These calculated values have been blurred a little, so none is exact.

Note that the approximate r²SCAN with HSE06 band edges n-type Schottky barrier height for MgRh in contact with AlN(000-1) (remark: this method failed its lab check) is 2.48 eV.
The approximate DFT (r2SCAN) prediction for the binding energy (energy cost of separating the pair) for Mg_{Zr}^{2-} + Sr_{Zr}^{2-} -> (Mg_{Zr}-Sr_{Zr})^{4-} of the strontium–magnesium complex (Sr_{Zr}–Mg_{Zr}) in monoclinic zirconia (P21/c) is about -0.54 eV.
[approximate DFT (r2SCAN)] The barrier to long-range migration in three dimensions for Bi migration by the vacancy mechanism in C (Fd-3m, diamond-cubic, on C's site, paired with a vacancy of C, charge -1) (remark: r2SCAN's barrier changed by -0.99 eV from the smaller supercell to the larger, so it may not be converged in the cell's size) is 10.37 eV.
Estimated (2+/1+) CTL above the VBM for the lanthanum–lanthanum complex (La_{Al}–La_{Al}) in sapphire (alumina) (approximate PBE0): 0.40 eV.
The value we adopt for the approximate DFT (r2SCAN) (0/2−) CTL above the VBM of the aluminum–aluminum complex (Al_{Hf}–Al_{Hf}) in monoclinic hafnium oxide (P21/c) is 1.2 eV.
Entry for the fluorine–calcium complex (F_{i}–Ca_{Ga}) in α-gallium nitride (remark: Ca_Ga–F_i(0) can rearrange into a lower defect; Ca_Ga–F_i can rearrange into a lower defect; F_i can rearrange into a lower defect): approximate hybrid DFT (HSE06) binding energy (energy cost of separating the pair) for neutral defects = about 1.1 eV.
Result for substitutional gallium on the hafnium site in HZO (Pc, ordered alloy) (remark: the host may rearrange around Ga_Hf(+1)), approximate hybrid DFT (HSE06) level, (1+/0) CTL above the VBM: 0.6 eV.
The approximate hybrid DFT (HSE06) result for the (2+/1+) CTL above the VBM of the hydrogen–magnesium complex (H_{i}–Mg_{Hf}) in HZO (Pc, ordered alloy) (remark: the host may rearrange around Mg_Hf–H_i(+2); a lower state of Mg_Hf–H_i(+2) may be missing; the host may rearrange around Mg_Hf–H_i(+1)) is 1.30 eV.
Here the hole barrier from MgSe into CsAu for Fm-3m MgSe(100) on Pm-3m CsAu(100) is given by approximate r²SCAN+rVV10 with HSE06 band edges as about -0.50 eV.
For monolayer phosphorene on a TaN(100) electrode (remark: the sheet didn't stay whole), the unrelaxed work of separation W_sep at the approximate r²SCAN+rVV10 level of theory is 3.11 J/m^2.
For the hydrogen–chlorine complex (H_{i}–Cl_{O}) in alpha-alumina (R-3c) (remark: a lower state of Cl_O–H_i(+3) may be missing), approximate hybrid DFT (HSE06) gives the binding energy (energy cost of separating the pair) for Cl_{O}^{1+} + H_{i}^{1+} + h⁺ -> (Cl_{O}-H_{i})^{3+} as 0.79 eV.
The approximate r²SCAN+rVV10 result for the work of separation (WoS) of a ScAl3(100)/Mg2SiO4(101) junction (remark: this method failed a lab check: work of separation) is 1.63 J/m^2.
Using approximate DFT (r2SCAN), we find that the energy to transfer the dopant from the Si0.25Ge0.75 interior to the interface for Ge on (001)-oriented Si0.25Ge0.75 with Se occupying Ge or Si lattice sites at the interface (1.59×10¹⁴/cm²) (remark: the alloy is an ordered stand-in) is about 0.0 eV.
When the hydrogen–magnesium complex (H_{i}–Mg_{C}) in cubic diamond (carbon) is treated with approximate hybrid DFT (HSE06), the (1+/0) CTL below the CBM is about 4.05 eV.
As for the tungsten–carbon complex (W_{Hf}–C_{O}) in baddeleyite-type hafnium oxide (remark: some electrons of C_O–W_Hf(-4) may be the host's own; C_O–W_Hf can rearrange into a lower defect), the binding energy (energy cost of separating the pair) for C_{O}^{2-} + W_{Hf}^{1-} + e⁻ -> (C_{O}-W_{Hf})^{4-} with approximate hybrid DFT (HSE06) comes out at -0.24 eV.
What does approximate r²SCAN+rVV10 with HSE06 band edges give for the n-type Schottky barrier height of P63/mmc Be(0001) on I41/a BaAu2O4(110) (remark: this method failed a lab check: a barrier's change between two metals on one substrate)? 1.26 eV.
The vacancy formation energy for migration of the Pt_{Ru}–V_{Ru} pair in ruthenium (P63/mmc, hcp), according to approximate DFT (r2SCAN), is about 2.99 eV.
The approximate DFT (r2SCAN) functional places the (1+/1−) CTL above the VBM for the oxygen–hydrogen complex (O_{i}–H_{i}) in cubic yttrium oxide at about 1.2 eV.
